molybdenum ditelluride monolayer/rhodium(100)
functional: ML-r²SCAN+rVV10 with HSE06 band edges
remark: this method failed a lab check
Schottky barrier height for electrons: 0.8 eV

double-layer Lu2N
functional: ML-r²SCAN+rVV10
remark: this method failed a lab check
interlayer separation energy: 0.44 J m-2

amorphous Co85Ge15
functional: ML-DFT (r2SCAN)
remark: a learned potential made the glass
dens.: 8.8 g cm⁻³

In0.75Al0.25As/AlAs0.4375Sb0.5625 on In0.625Al0.375As(001)
functional: ML-HSE06 + SOC
remark: this method failed a lab check
conduction band offset Ec(AlAs0.4375Sb0.5625) − Ec(In0.75Al0.25As): 0.8 eV

La3NOSe2 (space group C2/m)
functional: ML-DFT (r2SCAN)
electronic contribution to the dielectric constant: 6.0

MgO2Rb2 (space group Ibam), Sc_Rb defect
functional: ML-DD-RSH-CAM
remark: further charges may be stable
(0/-) acceptor level above the valence band: 5.9 eV

CdSb2Sn (space group I-42d), V_Sb defect
functional: ML-r²SCAN with HSE06 band edges
remark: further charges may be stable
(0/-) acceptor level above the valence band: 0.0 eV

C6CaTh3 (space group R3c)
functional: ML-DFT (r2SCAN)
estimated energy gap: 0.0 eV